Values estimated by a neural network.

1. 1L MoS2/NiTe2 interface: ML-r2SCAN+rVV10 unrelaxed separation energy per unit area 0.30 J/m^2
2. NiSb2(010)/Ba2ZnO3(001) junction: ML-r2SCAN+rVV10 (remark: this method failed a lab check) work of separation (WoS) 0.80 J/m^2
3. Ir2C [P-3m1], (11-22)-oriented surface: ML-vdW-DF-cx surface energy per unit area 2.45 J/m^2
4. CaCuNiF6 [P3112]: ML-DFT (r2SCAN) K0 86 GPa
5. Cu6As4S9 [P1], Br_{S} defect: ML-hybrid DFT (HSE06) (remark: further charges may be stable) (0/-) charge transition level above the VBM 0.48 eV
6. CaTa10VFeO30 [P2]: ML-r2SCAN+U mh* 6.9 m_0
7. non-crystalline Al15.8Zr15.1Hf5O64: ML-r2SCAN+rVV10 (remark: a learned potential made the glass) E 147 GPa
8. Ba2CuTaTe5 [P-1]: ML-DFT (r2SCAN) estimated band-gap energy 0.00 eV